These calculated values have been blurred a little, so none is exact

[approximate HSE06] zincite (ZnO), substitutional Mg on the Zn site in the first coordination shell of Li at a site normally held by Zn: 0/-1 charge-state transition energy above the VBM = 0.44 eV
[approximate HSE06] 4H-SiC (P63mc), nearest-neighbor pair of carbon at a silicon site and an aluminum atom occupying a silicon site: binding energy (positive if they attract) (Al_Si(0) + C_Si(0) → Al_Si–C_Si(0)) = 0.4 eV
[approximate r2SCAN] Si2N2O (Cmc21), migration of interstitial nickel, orthorhombic, charge 0: migration barrier (along [0 0 1]) = 0.82 eV
[approximate HSE06] monoclinic HfO2 (P21/c), C_O substitutional defect next to Nb occupying one Hf site (remark: C_O–Nb_Hf(+5) may not be converged): reaction energy gain for C_O(+4) + Nb_Hf(+1) → C_O–Nb_Hf(+5) = -0.36 eV
[approximate HSE06] Hf0.5Zr0.5O2 in hafnia's polar orthorhombic form, with Hf and Zr in alternate (001) planes, H atom at an interstitial site beside a H atom at an interstitial site: neutral complex dissociation energy = 2.73 eV
[approximate HSE06] α-Al2O3, C_Al-Zn_Al pair: neutral binding energy = 4.13 eV
[approximate HSE06] alpha-quartz SiO2 (P3221), nearest-neighbor pair of a F interstitial and interstitial F (remark: F_i can rearrange into a lower defect): complex binding energy, F_i(-1) + F_i(-1) → F_i–F_i(-2) = -0.34 eV
[approximate HSE06] rock-salt MgO, C substituting O and migrating via a O vacancy in charge state 0, unpaired electrons: 2 (remark: If the spin changes on the way, to 0 unpaired electrons, the barrier in r2SCAN could be as low as 3.45 eV; If the spin changes on the way, to 0 unpaired electrons, the barrier in HSE06 could be as low as 3.22 eV): migration barrier (in all three dimensions) = 3.49 eV
[approximate HSE06] alpha-SnO, N at an O site paired with a missing O atom: binding energy of the pair in charge state +1 = 0.5 eV
[approximate HSE06] SiGe, Na interstitial carrying total charge +1, ordered zinc-blende: migration enthalpy (in all three dimensions) = 1.83 eV
[approximate HSE06] wurtzite GaN, B_Ga-Ge_Ga complex: defect-pair binding energy for B_Ga(0) + Ge_Ga(+1) → B_Ga–Ge_Ga(+1) = -0.06 eV
[approximate HSE06] bulk hexagonal BN, extra H atom between lattice sites and a vacant B site on neighbouring sites: position of the -1/-2 level above the VBM = 3.57 eV
[approximate r2SCAN] BeO, Pt interstitial, q = 0, wurtzite: migration barrier (within the (0 0 1) plane) = 1.43 eV
[approximate HSE06] beta-Ga2O3, Zn on Ga's site next to Zn on Ga's site: -1/-2 charge-state transition energy above the VBM = 1.44 eV
[approximate HSE06] zinc-blende ZnS, Ag_Zn-Na_Zn pair: fixed-charge binding energy (q = -1) = 0.48 eV
[approximate HSE06] hexagonal La2O3 (P-3m1), Ge on La's site next to Ge on La's site (remark: some electrons of Ge_La–Ge_La(-4) may be the host's own; Ge_La–Ge_La(-4) may not be converged; the host may rearrange around Ge_La–Ge_La(-4)): -2/-4 level, VBM-referenced = 4.37 eV
[approximate HSE06] CuAu-I ordered InGaAs2 (P-4m2), vacant gallium site beside a beryllium atom occupying a gallium site, an ordered alloy (remark: Be_Ga–v_Ga(0) can rearrange into a lower defect; the host may rearrange around Be_Ga–v_Ga(0); Be_Ga–v_Ga can rearrange into a lower defect; v_Ga can rearrange into a lower defect): pair binding energy (Be_Ga(-1) + v_Ga(-1) + 2 h⁺ → Be_Ga–v_Ga(0)) = 0.14 eV
[approximate r2SCAN] CdTe (F-43m), interstitially diffusing N in the 0 charge state, zinc-blende, unpaired electrons: 1 (remark: The search reached its limit of time before it had tried every likely hop, so a lower path is likelier than usual): diffusion barrier (in all three dimensions) = 0.98 eV
[approximate HSE06] cuprite (Cu2O), Mg_Cu-V_O complex (remark: Mg_Cu–v_O(+1) has rearranged away from the named sites): binding energy of the pair in charge state +1 = 0.22 eV
[approximate HSE06] hafnon, HfSiO4, F atom occupying an O site next to a H atom at an interstitial site: transition level above valence band (+2/0) = 4.59 eV
[approximate HSE06] rhombohedral LaAlO3, H interstitial: transition level above valence band (+1/-1) = 4.05 eV
[approximate HSE06] cubic diamond (C), C interstitial immediately neighbouring substitutional Ge on the C site: transition level above valence band (+1/0) = 0.74 eV
[approximate HSE06] wurtzite AlN, complex of silicon replacing an aluminum atom and the aluminum vacancy (remark: v_Al can rearrange into a lower defect): binding energy (positive if they attract) (Fermi level at mid-gap) = 1.69 eV
[approximate HSE06] WSe2 (P63/mmc), S migration by the vacancy mechanism, bulk 2H, on Se's site, paired with a vacancy of Se, charge 0: migration barrier (within the (0 0 1) plane) = 3.31 eV
[approximate HSE06] β-Si3N4, first-neighbour pair formed by one O atom in an interstitial position and C on the N sublattice: ε(+2/+1) measured down from the conduction band edge = 4.97 eV
[approximate HSE06] monoclinic ZrO2 (P21/c), Ca at a Zr site next to Ge replacing a Zr atom: stabilization energy of the pair in Ca_Zr(-2) + Ge_Zr(0) → Ca_Zr–Ge_Zr(-2) = 0.15 eV
[approximate HSE06] alpha-quartz GeO2 (P3121), nearest-neighbour pair of the P_Ge substitutional defect and P at a site normally held by Ge (remark: the host may rearrange around P_Ge–P_Ge(0)): location of ε(+2/0) above the valence band edge = 4.07 eV
[approximate HSE06] rutile SnO2, substitutional Zn on the Sn sublattice beside Ga replacing a Sn atom: binding energy of the pair in charge state -3 = -0.36 eV
[approximate r2SCAN] Mo (Im-3m), substitutional In on the Mo sublattice diffusing with a Mo vacancy, bcc: activation energy for migration (in all three dimensions) = 1.61 eV
[approximate r2SCAN] fcc Ir, Re_Ir with a neighbouring V_Ir: kinetic barrier to long-range diffusion (in all three dimensions) = 3.86 eV